Surrogate-model predictions:

amorphous Ti87Al13 by ML-r2SCAN meta-GGA (remark: a learned potential made the glass) -> ΔE_f 0.0 eV atom⁻¹
a-Hf₀.₈Lu₀.₂O₁.₃₈N₀.₃₅/Si interface by ML-r2SCAN with hybrid band edges, after melting in r2SCAN (remark: this method failed a lab check) -> conduction band discontinuity (Hf₀.₈Lu₀.₂O₁.₃₈N₀.₃₅ relative to Si) 1.3 eV
Pd₂B in contact with InAs (110) by ML-r2SCAN meta-GGA -> interface energy per unit area 0.5 J m-2
Zr in I41/amd, dilute Ag solute by ML-r2SCAN meta-GGA -> ΔH_sol (elemental solute reference) 0.2 eV
Th(SeO₃)(SeO₄) in P2₁/c by ML-HSE06 hybrid DFT -> ε_∞ 3.1
Pb₂HgO₂Br₂ in C2/m, (31-3) surface by ML-r2SCAN+rVV10 -> γ_surf 0.4 J m-2
Tm₂Au₂In in P4/mbm, (201) surface by ML-r2SCAN meta-GGA -> workfunction 3.6 eV
CaScIrAu in P4/nmm by ML-r2SCAN meta-GGA -> shear modulus 39 GPa
a-Mg₀.₈Ba₀.₂O/GaN interface by ML-r2SCAN with hybrid band edges (remark: a learned potential made the glass; this method failed a lab check) -> conduction band discontinuity (Mg₀.₈Ba₀.₂O₁ relative to GaN) 1.2 eV
Ca7Y4ZnSb4O24 in R3 by ML-r2SCAN meta-GGA -> E_f -2.8 eV atom⁻¹
Pb₅MgTi₂Nb₂O₁₅ in Cm by ML-r2SCAN meta-GGA -> incompressibility 93 GPa
β-Al₀.₇₅In₀.₅Ga₀.₇₅O₃/β-In₀.₅Ga₁.₅O₃ heterojunction, coherently strained to (−201)-oriented β-Ga₂O₃ by an ML model of a dielectric-dependent hybrid+SOC (remark: this method failed a lab check) -> conduction band offset (β-In₀.₅Ga₁.₅O₃ relative to β-Al₀.₇₅In₀.₅Ga₀.₇₅O₃) -0.4 eV